# Learned estimates of DFT results for materials that may not exist

According to ML-r2SCAN with hybrid band edges, 1L MoTe2 with an amorphous HfZnO3 overlayer (remark: a learned potential made the glass; this method failed a lab check) has a CBO (HfZnO3 relative to MoTe2) of 1.37 eV. According to ML-DFT-r2SCAN, a stack with a mixed oxide of tantalum (75%) and indium (25%) between amorphous SiO2 and amorphous HfO2 (remark: a learned potential made the glass; this method failed a lab check; the HfO2 is largely crystalline) has a Vth shift of -0.159 V. According to ML-r2SCAN+rVV10, a monoclinic Hf2Te(100)/cubic BN(110) junction (remark: this method failed a lab check) has a work of separation per unit area of 1.29 J m-2. According to ML-r2SCAN+rVV10 with HSE06 band edges, cubic CuI(110)/tetragonal BaSrTi2O6(100) [perovskite (110)] has a hole barrier from CuI into BaSrTi2O6 of 2.43 eV. According to ML-DFT-r2SCAN, boron in aluminum at 700 K has a ΔG_seg (bulk → GB) of -0.78 eV. At the ML-DFT-r2SCAN level, crystalline MoNbN2 on amorphous ZrO2 (remark: a learned potential made the glass) shows an unrelaxed work of separation of 2.32 J m-2. According to ML-r2SCAN+rVV10, Au2CaF12 in C2, monoclinic has an effective mass of holes of 10.1 m₀. At the ML-HSE06 + spin-orbit coupling level, Si/InAs on InAs(001) (remark: this method failed a lab check) shows a hole barrier from Si into InAs of 0.23 eV.